Output of a DFT surrogate (not calculations).

MgAlCrS4 (Imma) by ML-r2SCAN → r2SCAN electronic dielectric constant 6.19
orthorhombic Ca8Al2PN9 (Pnna) by ML-r²SCAN and HSE06 → electronic contribution to the dielectric constant 4.86
monoclinic Cu2CdGeTeS3 (Cm) by ML-HSE06 → electronic contribution to the dielectric constant 7.67
tetragonal SbIn2S4 (P4/nnc) by ML-HSE06 → electronic contribution to the dielectric constant 6.51
monoclinic SnV4O12 (C2) by ML-r2SCAN → electronic contribution to the dielectric constant 3.78
Rb3Y6Np2Tl3S16 (R-3m) by ML-r2SCAN → r2SCAN electronic dielectric constant 5.49
orthorhombic ScAgSnS4 (Imma) by ML-r2SCAN → electronic contribution to the dielectric constant 8.2
trigonal CaMgO4 (P3_112) by ML-HSE06 → electronic contribution to the dielectric constant 2.86